Learned estimates of DFT results for possibly hypothetical materials (not first-principles results).

We ran ML-r2SCAN meta-GGA on Al2 N2 Zr1 (Immm, No. 71) and found that its plasma frequency is 4.91 eV.

When Sb1 Sr1 Te4 Tl3 (Cm, No. 8) is calculated with ML-HSE06 with spin-orbit coupling, the estimated band gap is 0.55 eV.